Please note that all values here are machine-learned estimates of the indicated method's results, not actual calculations or measurements. Some random noise has been added.

For the total binding energy (energy released on assembling the neutral cluster from isolated neutral defects) for the Zn2MgV complex in diamond cubic Si (Fd-3m), the ML-estimated hybrid DFT (HSE06) value is about 5.67 eV.
If ML-estimated DFT (r2SCAN) is used for K(110)/Ti-terminated Ti₂AlN(0001) with 13.1 atoms of C per square nanometre between film and substrate (remark: not checked against measurements), the resulting relaxed separation energy per unit area is 1.5 J/m2.
Entry for one Ga atom in place of a host Si atom at the interface between ScNiSi and Si(100) (remark: an idealized interface): ML-estimated DFT (r2SCAN) segregation energy (dopant energy at the best interface site minus that inside the semiconductor) = -1.21 eV.
The ML-estimated hybrid DFT (HSE06) value of the binding energy Eb (neutral defects, isolated defects minus complex) for the Sn_{Al}-Mn_{i} associate in wurtzite aluminum nitride is 0.8 eV.
